Surrogate-model predictions

ML-estimated r²SCAN+rVV10 run on Ni(100)/Sn(110) junction finished: ideal work of separation = 2.91 J/m²
ML-estimated r²SCAN+rVV10 run on MoP(10-11)/Cu3Au(110) junction finished: ideal work of separation = 3.06 J/m²